Bi7GaAg16B8O32 (I-4, tetragonal)
functional: ML-HSE06
predicted band gap Eg: 2.26 eV